Surrogate-model predictions

1. Ga(010) on PtSi(210) (MnP structure): surrogate r2SCAN+rVV10 (remark: this method has passed no lab check, and failed one on pairs that react) interfacial cleavage energy 1.99 J m⁻²
2. α-Li₂O(111) covered by cubic RbF(100): surrogate r2SCAN+rVV10 work of separation (WoS) 0.33 J m⁻²
3. cubic Fe(110) covered by trigonal Ti₂O(011̄1): surrogate r2SCAN+rVV10 work of separation (WoS) 4.16 J m⁻²
4. Pm-3m CoAl(110) on P4/mmm CuAu(101): surrogate r2SCAN+rVV10 work of separation (WoS) 3.07 J m⁻²
5. monoclinic NbSb₂(101̄) covered by CrB-type TaB(111): surrogate r2SCAN+rVV10 work of separation (WoS) 1.99 J m⁻²
6. cubic Tl₂PtCl₆(110) covered by SiO₂(100) [P4₁2₁2]: surrogate r2SCAN+rVV10 work of separation (WoS) 1.08 J m⁻²
7. P-3m1 Ag2F(10-10) on I4/mcm Ta2Si(101): surrogate r2SCAN+rVV10 work of separation (WoS) 2.83 J m⁻²
8. cubic MgTe₂(100) covered by orthorhombic Ba₂ZnSb₂(010): surrogate r2SCAN+rVV10 work of separation (WoS) 0.54 J m⁻²